Neural-network predictions (not first-principles results):

Calculations on a MgS/ZnS₀.₁₂₅Se₀.₅Te₀.₃₇₅ heterostructure (substrate: In₀.₁₂₅Al₀.₈₇₅As(001)) with ML-HSE06 with spin–orbit coupling (remark: this method failed a lab check) yield a valence-band edge of the first layer above that of the second layer of -2.13 eV.
Calculations on Cmcm CrB(111) on Fd-3m Si(110), fit 2 with ML-r2SCAN+rVV10 (remark: this method failed a lab check) yield a work per unit area to separate the interface into two free surfaces of 3.02 J/m².
Calculations on 47.9Nb₂O₅–15.4La₂O₃–29.1ZrO₂–7.7Al₂O₃ glass (mol%) with ML-r²SCAN (remark: a learned potential made the glass) yield an ε_s of 21.9.
Calculations on a LaₓY₁₋ₓInO₃ (x = 0.5)/BaₓSr₁₋ₓHfO₃ (x = 0.5) heterostructure (substrate: SrHf₀.₇₅Ti₀.₂₅O₃(001)) with an ML model of a dielectric-dependent hybrid with spin–orbit coupling (remark: this method failed a lab check) yield a valence-band edge of the first layer above that of the second layer of 0.62 eV.